Pm-3m ScAl3(110) on Cmcm BaPdS2(110) by ML-r2SCAN+rVV10 with HSE06 band edges (remark: this method failed a lab check) => E<sub>c</sub> − E<sub>F</sub> at the interface 0.0 eV
fcc Au(100)/vacancy-ordered double perovskite Cs<sub>2</sub>ZrCl<sub>6</sub>(100) interface by ML-r2SCAN+rVV10 with HSE06 band edges (remark: this method failed a lab check) => E<sub>c</sub> − E<sub>F</sub> at the interface 2.3 eV
Td-WTe<sub>2</sub>(001)/monoclinic Ag<sub>2</sub>ZnSiO<sub>4</sub>(010) interface by ML-r2SCAN+rVV10 with HSE06 band edges (remark: this method failed a lab check) => E<sub>c</sub> − E<sub>F</sub> at the interface 0.7 eV
cubic RhSi(100)/orthorhombic Si<sub>2</sub>N<sub>2</sub>O(010) interface by ML-r2SCAN+rVV10 with HSE06 band edges (remark: this method failed a lab check) => E<sub>c</sub> − E<sub>F</sub> at the interface 4.3 eV
Pnma Co2Si(100) on P21/c Ca2S3(10-1) by ML-r2SCAN+rVV10 with HSE06 band edges (remark: this method failed a lab check) => E<sub>c</sub> − E<sub>F</sub> at the interface 1.4 eV
hexagonal Ti<sub>5</sub>Si<sub>3</sub>(10-10)/cubic La<sub>2</sub>O<sub>3</sub>(110) interface by ML-r2SCAN+rVV10 with HSE06 band edges (remark: this method failed a lab check) => E<sub>c</sub> − E<sub>F</sub> at the interface 0.6 eV
cubic Ir(111)/SiC(110) [F-43m] interface by ML-r2SCAN+rVV10 with HSE06 band edges (remark: this method failed a lab check) => E<sub>c</sub> − E<sub>F</sub> at the interface 0.8 eV
pyrite-type PdAs<sub>2</sub>(100)/rock-salt MgO(100) interface, coincidence cell 2 by ML-r2SCAN+rVV10 with HSE06 band edges (remark: this method failed a lab check) => E<sub>c</sub> − E<sub>F</sub> at the interface 4.9 eV
orthorhombic TiGe<sub>2</sub>(010)/monoclinic Lu<sub>2</sub>WO<sub>6</sub>(100) interface by ML-r2SCAN+rVV10 with HSE06 band edges (remark: this method failed a lab check) => E<sub>c</sub> − E<sub>F</sub> at the interface 0.6 eV
rock-salt InTe(100)/orthorhombic Ag<sub>2</sub>O<sub>3</sub>(010) interface, coincidence cell 2 by ML-r2SCAN+rVV10 with HSE06 band edges (remark: this method failed a lab check) => E<sub>c</sub> − E<sub>F</sub> at the interface 0.2 eV
CsCl-type HoHg(110)/hexagonal BeO(0001)A interface by ML-r2SCAN+rVV10 with HSE06 band edges (remark: this method failed a lab check; 4f levels left out) => E<sub>c</sub> − E<sub>F</sub> at the interface 4.3 eV
orthorhombic NiGe(001)/antifluorite K<sub>2</sub>Te(111) interface by ML-r2SCAN+rVV10 with HSE06 band edges (remark: this method failed a lab check) => E<sub>c</sub> − E<sub>F</sub> at the interface 0.9 eV
Pm-3m Ti3InN(111) on P-3m1 Ge2Sb2Te5(0001) by ML-r2SCAN+rVV10 with HSE06 band edges (remark: this method failed a lab check) => E<sub>c</sub> − E<sub>F</sub> at the interface 0.0 eV
Pm-3m RuAl(100) on P-3m1 Nd2O2Se(0001), fit 2 by ML-r2SCAN+rVV10 with HSE06 band edges (remark: this method failed a lab check; 4f levels left out) => E<sub>c</sub> − E<sub>F</sub> at the interface 1.4 eV
Fm-3m Ag(111) on Fm-3m Xe(111) by ML-r2SCAN+rVV10 with HSE06 band edges (remark: this method failed a lab check) => E<sub>c</sub> − E<sub>F</sub> at the interface 2.9 eV
P6222 NbGe2(0001) on Fm-3m Ar(100) by ML-r2SCAN+rVV10 with HSE06 band edges (remark: this method failed a lab check) => E<sub>c</sub> − E<sub>F</sub> at the interface 3.4 eV
bcc Ra(100)/monoclinic ZrO<sub>2</sub>(110) interface by ML-r2SCAN+rVV10 with HSE06 band edges (remark: this method failed a lab check) => E<sub>c</sub> − E<sub>F</sub> at the interface 0.6 eV
rock-salt InTe(111)/rhombohedral AlF<sub>3</sub>(10-11) interface, coincidence cell 2 by ML-r2SCAN+rVV10 with HSE06 band edges (remark: this method failed a lab check) => E<sub>c</sub> − E<sub>F</sub> at the interface 2.4 eV
fcc Pd(111)/orthorhombic As<sub>2</sub>O<sub>5</sub>(100) interface by ML-r2SCAN+rVV10 with HSE06 band edges (remark: this method failed a lab check) => E<sub>c</sub> − E<sub>F</sub> at the interface 0.4 eV
C15 LuIr<sub>2</sub>(111)/rhombohedral Fe<sub>2</sub>O<sub>3</sub>(10-11) interface by ML-r2SCAN+rVV10 with HSE06 band edges (remark: this method failed a lab check) => E<sub>c</sub> − E<sub>F</sub> at the interface 1.1 eV
hexagonal Mg(10-10)/rhombohedral SrCN<sub>2</sub>(11-20) interface, coincidence cell 3 by ML-r2SCAN+rVV10 with HSE06 band edges (remark: this method failed a lab check) => E<sub>c</sub> − E<sub>F</sub> at the interface 1.3 eV
α2-Ti<sub>3</sub>Al(10-10)/trigonal Hf<sub>2</sub>N<sub>2</sub>S(0001) interface by ML-r2SCAN+rVV10 with HSE06 band edges (remark: this method failed a lab check) => E<sub>c</sub> − E<sub>F</sub> at the interface 0.0 eV
cubic ThN(110)/rhombohedral RbDyO<sub>2</sub>(10-14) interface by ML-r2SCAN+rVV10 with HSE06 band edges (remark: this method failed a lab check; 4f levels left out) => E<sub>c</sub> − E<sub>F</sub> at the interface 0.6 eV
cubic Sc<sub>3</sub>InN(111)/hexagonal BeO(10-10) interface by ML-r2SCAN+rVV10 with HSE06 band edges (remark: this method failed a lab check) => E<sub>c</sub> − E<sub>F</sub> at the interface 4.5 eV